Estimates for ideal, clean interfaces

ML-predicted r2SCAN+rVV10 gives I4/m Hf5Te4(110) on Fm-3m GeTe(100) (remark: this method failed a lab check: work of separation) a work of interfacial separation of 0.77 J/m².
ML-predicted r2SCAN+rVV10 predicts that P63/mmc V2GaC(10-10) on I4/mmm Pt2Si(112) has a work of interfacial separation of 2.14 J/m².
ML-predicted r2SCAN+rVV10 predicts that Pnnm NiSb2(010) on Fd-3m La2Sn2O7(100) (remark: this method failed a lab check: work of separation) has a work of interfacial separation of 0.76 J/m².
ML-predicted r2SCAN+rVV10 gives Fm-3m Rh(100) on R-3m RbLaS2(0001) (remark: this method failed a lab check: work of separation) a work of interfacial separation of 0.38 J/m².
ML-predicted r2SCAN+rVV10 gives TiO2(101) (I41/amd) on a NaTlO2(10-14) (R-3m) substrate a work of interfacial separation of 0.63 J/m².
ML-predicted r2SCAN+rVV10 predicts that Ba3SnO(100) (Pm-3m) on a ZrOS(100) (P213) substrate (remark: this method failed a lab check: work of separation) has a work of interfacial separation of 2.59 J/m².
ML-predicted r2SCAN+rVV10 gives Ag(001) on RuO2(110) (rutile structure) (remark: this method has passed no lab check, and failed one on pairs that react) a work of separation (WoS) of 1.53 J/m².
ML-predicted r2SCAN+rVV10 gives Ti5Si3(0001) (P63/mcm) on an AgCu2PS4(010) (Pmn21) substrate (remark: this method failed a lab check: work of separation) a work of interfacial separation of 2.74 J/m².
ML-predicted r2SCAN+rVV10 predicts that Fm-3m Co2MnAl(100) on F-43m InP(100) (remark: this method failed a lab check: work of separation) has a work of interfacial separation of 2.97 J/m².
ML-predicted r2SCAN+rVV10 predicts that ThRh3(100) (Pm-3m) on a CsPbBr3(010) (Pnma) substrate (remark: this method failed a lab check: work of separation) has a work of interfacial separation of 1.57 J/m².
ML-predicted r2SCAN+rVV10 predicts that P63/mmc Ru(10-11) on Pm-3m KMgF3(110) (remark: this method failed a lab check: work of separation) has a work of interfacial separation of 0.67 J/m².
ML-predicted r2SCAN+rVV10 gives Fd-3m MgCu2(100) on Cmcm CaTi2O4(001) a work of interfacial separation of 1.52 J/m².